Calculated results with some random noise added

- monoclinic HfO2, one Sr atom in place of a host Hf atom directly beside a single F atom replacing O: approximate HSE06 (remark: the host may rearrange around F_O–Sr_Hf(+1); the host may rearrange around Sr_Hf(0)) pair binding energy (F_O(+1) + Sr_Hf(0) → F_O–Sr_Hf(+1)) 0.66 eV
- zinc-blende GaAs [F-43m], B on Ga's site next to S on As's site: approximate HSE06 energy gain upon B_Ga(0) + S_As(+1) + e⁻ → B_Ga–S_As(0) -0.08 eV